# Machine-learning estimates for materials that may not exist (not calculations)

With ML-r2SCAN+rVV10, we obtain for glassy La₄₈B₅₂ (mass density 2.252 g cm⁻³) (remark: a learned potential made the glass) a tensile modulus of 56 GPa. Calculations on glassy 53Nb₂O₅·47B₂O₃ with ML-r2SCAN+rVV10 (remark: a learned potential made the glass) yield a tensile modulus of 55 GPa. With ML-r2SCAN+rVV10, we obtain for glassy Ge₁₁Sb₆Te₁₄Se₆₉ (remark: a learned potential made the glass) a tensile modulus of 14.9 GPa. With ML-r2SCAN+rVV10, we obtain for glassy Si₁₃C₅₄N₃₃ (mass density 2.755 g cm⁻³) (remark: a learned potential made the glass) a tensile modulus of 284 GPa.